Estimates, from a fitted model

Columns: ML-estimated formation enthalpy [eV/at.]; ML-estimated volume per atom [Å³ per atom]; ML-estimated θ_D [K]; ML-estimated thermal conductivity κ [W/(cm K)]
Nb2Mo: -0.09 17.1 337 0.76
Er$_7$Si$_4$Cl$_3$O$_{17}$: -3.55 13.5 412 0.0308
GaSb$_2$: -0.14 28 236 0.0443
Pr2Pb2S7: -1.28 24 233 0.0072
Ge$_8$Se$_9$: -0.29 23 218 0.0185
In$_{11}$La$_3$: -0.49 26 189 0.316
CsLaF4: -3.98 18.9 247 0.0197
K$_{2.4}$Cs$_{0.6}$SiF$_7$: -3.35 16.2 265 0.0092
SSb: -0.27 25 202 0.0144
thulium(III) telluride (Tm$_2$Te$_3$): -1.51 33 190 0.0153
SiRh$_3$: -0.55 13.3 368 0.136
CdAs4: -0.04 24 215 0.0152
RbBrCl$_2$: -1.22 32 131 0.0056
FeB$_2$O$_4$: -2.39 8.6 757 0.081
KSb$_3$: -0.23 36 157 0.0122
BaBr2Cl2O7: -0.71 18.0 189 0.0088
IrNiF$_6$: -1.80 12.2 270 0.0327
TmHO$_2$: -2.92 10.6 395 0.0350
Cs4NdAlAgF11: -3.32 19.0 223 0.0058
NdCu0.6Co0.4O2.985: -2.42 11.4 398 0.0278
Hf$_{0.98}$Sc$_{0.02}$C$_{0.96}$: -1.09 12.8 568 0.347
YSmO$_3$: -3.87 14.5 446 0.0253
V5S6: -1.18 15.4 443 0.0406
Sn$_4$Hf$_5$Gd$_2$: -0.57 24 237 0.107
Cr0.92Ti0.08N0.97: -0.78 8.6 763 0.104
SbBi2O6 (Pbca): -1.40 13.5 324 0.0296
Ni2CIn: -0.01 12.0 316 0.254
DyLa$_3$O$_6$: -3.77 17.2 356 0.0323
GaVO$_4$: -2.29 11.9 514 0.0386
germanium dichloride (GeCl$_2$): -0.91 26 184 0.0157
FeIn: 0.02 17.5 284 0.099
EuSCl: -2.35 23 245 0.0194